In place of calculations or measurements, all entries below give a machine-learned model's estimate of what the named method would yield. Some random noise has been added.

Within the ML-HSE06 approximation, the full dissociation energy (cost of separating the cluster into a vacancy and individual dopants, all neutral) for the dopant-decorated vacancy Bi2Al2V in elemental silicon-I takes the value 6.14 eV.
For the aluminum–nitrogen complex (Alᵢ–N_Si) in zinc-blende Si₀.₅Ge₀.₅ (F4̄3m, No. 216, alloy in an ordered configuration), we find the ML-HSE06 binding energy E_b for neutral defects (energy released on pairing) to be 2.8 eV.
We consider a complex of one vacancy and one In on adjoining lattice sites in diamond cubic Si (Fd-3m) with vanadium at an interstitial site attached, for which the ML-HSE06 interstitial trapping energy (energy before capture minus energy after, neutral charge states throughout) is 2.34 eV.
[ML-HSE06] The stepwise interstitial binding energy for the complex formed when the molybdenum interstitial joins a vacancy with one Si on neighbouring lattice sites in diamond-cubic Ge (remark: all defects neutral) is 3.9 eV.
Next is a Na–Ni defect pair (Na_Ge–Ni_i) in zinc-blende Si0.5Ge0.5 (F-43m, cubic, ordered arrangement of the alloy atoms), where ML-HSE06 puts the association energy for neutral pair from neutral constituents (positive if bound) at 2.4 eV.
According to ML-HSE06, the binding energy (positive if they attract) (between neutral defects) for Cu on Ge's site next to interstitial Fe in diamond-cubic Ge (Fd-3m) equals 1.7 eV.
With ML-HSE06, the total neutral-cluster binding energy for a cluster of two C and one Si substituted next to a vacancy in diamond-cubic Ge (Fd-3m) is about 0.3 eV.
The entry for Cd on Si's site next to Sc on Ge's site in zinc-blende SiGe (F-43m, an ordered alloy) records the ML-HSE06 binding energy (positive = bound) for neutral defects as about 1.3 eV.
The predicted complex binding energy for neutral defects (positive if bound) for the complex formed by interstitial molybdenum and interstitial zirconium (Mo(i)–Zr(i)) in diamond-cubic Ge (Fd-3m, No. 227), using ML-HSE06, is about 1.5 eV.
System: a Be–C defect pair (Be_{Si}–C_{i}) in elemental silicon; functional: ML-HSE06; binding energy (positive if they attract) (between neutral defects): 1.70 eV.
What does ML-HSE06 give for the capture energy (drop in energy on adding one neutral interstitial to the neutral cluster) of a single tantalum interstitial attached to a vacancy whose nearest neighbours include one B in α-germanium? about 4.5 eV.
We consider an extra ruthenium atom between lattice sites attached to a vacancy with two S on neighbouring lattice sites in diamond cubic elemental silicon (Fd3̄m, cubic) (remark: all defects neutral), for which the ML-HSE06 interstitial-to-cluster binding energy is 2.4 eV.
According to ML-HSE06, the E_bind (positive means attraction) for neutral defects for a vacancy of Si next to interstitial Ti in diamond cubic Si (Fd-3m) equals 3.1 eV.
We report the ML-HSE06 complex binding energy (isolated defects minus complex) for neutral pair from neutral constituents for the Ni-Fe pair (Ni_i–Fe_Si) in zinc-blende Si0.5Ge0.5 (chemically ordered alloy) as 1.5 eV.
In this work, the incremental interstitial binding energy for germanium (Ge) containing interstitial silver attached to the dopant-decorated vacancy As2V (remark: all defects neutral) at the ML-HSE06 level is about 3.2 eV.
For the complex formed when an interstitial zinc atom joins a vacancy decorated with four P on adjacent substitutional sites in diamond cubic Si (Fd-3m), we find the ML-HSE06 trap binding energy (last interstitial only, all species neutral, positive if trapped) to be 4.25 eV.
